| crystal | symmetry | case | method | remark | result |
|---|---|---|---|---|---|
| Mg2BeGeBi2As6 | Cc, monoclinic | - | ML-DFT-r2SCAN | - | isotope-pure κph at room temperature, averaged over directions (BTE, r2SCAN) 5.0 W/mK |
| RuBi on top of SiO2 | - | - | ML-DFT-r2SCAN | a learned potential made the glass; this method failed a lab check | Φm,eff 3.94 eV |
| K2Ge4O9 | P-1, triclinic | (011) slab | ML-DFT-r2SCAN | - | valence band maximum below the vacuum level 5.62 eV |
| CaCe5N6 | C2/m | - | ML-DFT-r2SCAN | - | plasma frequency ωp 1.40 eV |
| CrN (chromium nitride) | P-6m2, hexagonal | (11-20) slab | ML-DFT-r2SCAN | - | surface energy 2.21 J/m2 |
| Ta2Hf13Ge3As2C8 | R3m, rhombohedral | (10-11) slab | ML-DFT-r2SCAN | - | electron work function 3.77 eV |
| tetragonal MgGeAs2(100) on a rhombohedral InSe(0001) substrate | - | - | ML-r2SCAN+rVV10 | this method failed a lab check | W_sep 0.26 J/m2 |
| Hf33Ni7Si8 | I422 | - | ML-DFT-r2SCAN | - | G 65 GPa |
| ruthenium iron oxide (Ru2Fe4O9) | Pbam, orthorhombic | - | ML-r2SCAN+U and PBEsol+U | - | ε(0) 22.9 |
| BeCd3SbTe2Se4 | P-1 | - | ML-HSE06+SOC | - | mh 1.09 m_0 |
| CuYAsO | P1, triclinic | - | ML-DFT-r2SCAN | - | plasma frequency ωp 2.64 eV |
| Cd4TeSeS2 | I-42m | (102) surface | ML-r2SCAN+rVV10 | - | valence band maximum below the vacuum level 5.94 eV |
| calcium aluminum phosphide (Ca3Al2P4) | C2/c, monoclinic | Li dopant on a Ca site, in the growth that favours it most | ML-r2SCAN with HSE06 band edges | further charges may be stable | formation energy for EF in the middle of the band gap 0.30 eV |
| MgBeSi2As4 | I-4 | - | ML-r2SCAN+rVV10 | - | isotope-pure κph at room temperature, averaged over directions (BTE, r2SCAN) 33 W/mK |
| Ta2CTe2 | R-3m | (10-14) surface | ML-r2SCAN+rVV10 | - | surface energy 0.48 J/m2 |
| SiTe2 homobilayer | - | - | ML-r2SCAN+rVV10 | this method failed a lab check | work of separation W_sep 0.296 J/m2 |